Estimated by a model fitted to DFT

[ML-estimated r2SCAN+rVV10] hexagonal Ti₅Si₃(101̄1)/rhombohedral Cs₂O(0001) stack (remark: this method failed a lab check: work of separation): work of separation = 0.98 J/m²
[ML-estimated r2SCAN+rVV10] Fd-3m YPt2(110) on Fm-3m Mg2Si(110) (remark: this method failed a lab check: work of separation): work of separation = 2.65 J/m²
[ML-estimated r2SCAN+rVV10] P4/nmm CaHBr(001) on P63mc ZnO(10-10): work of separation = 0.35 J/m²
[ML-estimated r2SCAN+rVV10] In(101) on GeO2(100) (rutile structure) (remark: this method failed a lab check: a work of adhesion's change between two substrates): work of separation = 0.52 J/m²